Compound  Space group  System  Functional  Remark  (0/-) CTL above the VBM [eV]
RbSb₂  C2/m  point defect V_Sb  ML-HSE06  further charges may be stable  0.3